Properties predicted by machine learning (not simulated directly).

formula, symmetry, functional, interband ε2 (1.25 eV)
La6Br5, "C2/m, no. 12", ML-r2SCAN, 19.4
Ir3Ta2C4, "C2/m, no. 12", ML-r2SCAN, 26.6
Ca3La3Y3In3Pt8, Fmm2, ML-r2SCAN, 25.5
BaMgPtZn2, "Imm2, no. 44", ML-r2SCAN, 29.9
Ca2Cu5, "C2/c, no. 15", ML-r2SCAN, 23.3
Ba2Al5W4, "C2/m, no. 12", ML-r2SCAN, 21.3
VNiGe2, "Cmcm, no. 63", ML-r2SCAN, 29.9
Au2CuAg2, C2/c, ML-r2SCAN, 9.4
MgZnCoCuO8, "Amm2, no. 38", ML-r2SCAN+U, 5.49
NaSr3In6HPd3Au15, "Amm2, no. 38", ML-r2SCAN, 28.1
NbCuPd, Amm2, ML-r2SCAN, 32.7
Rh6IrAl, "P4/mmm, no. 123", ML-r2SCAN, 72
HfTa2Ge2, "P4/mbm, no. 127", ML-r2SCAN, 32.9
U2Fe2In, "P4/mbm, no. 127", ML-r2SCAN, 39.9
ScGa3Fe9Rh4, "Im-3m, no. 229", ML-r2SCAN, 30.2
YAgSn, "P6_3mc, no. 186", ML-r2SCAN, 16.1